Estimates, from a fitted model

Columns: ML-estimated heat conductivity [W m⁻¹ K⁻¹]; ML-estimated formation enthalpy [eV/atom]
Te0.85S0.15: 1.3 -0.01
Sb6GeSe10: 0.73 -0.26
LaBe0.09Zn0.51Sb2: 5.8 -0.9
SnC: 160 0.49
GaCd2BaP3: 1.4 -0.59
SnMo3Se2S6: 7.5 -0.74
ErSr4B3O10: 1.6 -3.3
LiBiTe2: 0.70 -0.54
Zr2.86Cl1.3O2.7: 4.3 -2.8
Hg0.9Cd0.1Te: 0.9 -0.20
TbAgS2: 1.0 -1.5
AgNiBr3: 0.8 -0.63
Ga3DyCa4O10: 2.4 -3.0
SbGa2S4: 1.6 -0.71
Ge0.7Si0.3O2 [P3121]: 6.5 -2.3
Y2SrTe4: 1.3 -1.7
Ca4As2Se: 1.7 -1.6
Ni3Na4F10: 3.4 -2.6
Rb3Bi2I6Cl3: 0.24 -1.1
CoPr2RbSe2O11: 1.7 -2.0
AlEu3Sb3: 1.2 -1.1
CrZnPC8O8: 3.1 -0.9
Sc0.36Yb1.64Si2O7: 3.9 -3.5
MnF4: 2.7 -2.3
SrCr0.06SiMo0.94O5: 3.5 -2.8
Cu2Nb4BaCO15: 1.6 -2.4
VLiP: 6.6 -0.77
Be2BaSb2: 3.9 -0.49
Sr3CaSe4: 4.8 -2.3
TlMn3TbSe3S2: 1.0 -1.2
AuI3: 0.71 -0.06
Ca1.008Mg0.984Fe0.005Cd0.0001Mn0.003C2O6: 5.7 -2.4